{"formula": "monolayer SnO on CoSi2(110)", "xc": "ML-r²SCAN+rVV10", "unrelaxed work of separation [J/m²]": 1.43}